Q: What does ML-r²SCAN give for tetragonal Ba2CuTeO6 [I4/m]?
A: The energy by which FM order is favored over the best competing order is -11 meV per magnetic atom.

Task: estimate the ML-r²SCAN result for Sc5NbZn8Rh6 [P-31m].
Answer: ħω_p (max) 3.33 eV

Task: estimate the ML-r²SCAN result for MgBeAlCuSe4 [Pmn21].
Answer: C44 26.1 GPa

Task: estimate the ML-r²SCAN result for tetragonal Ba2RhPd3Al4 [P-4m2].
Answer: Q_LSP (−ε′/ε″) at 633 nm 0.74